Rough figures, taken from calculations and perturbed at random

formula	system	theory	binding energy with pair and constituents neutral [eV]
zinc-blende InP	Se_P-Zn_In complex	approximate HSE06	1.46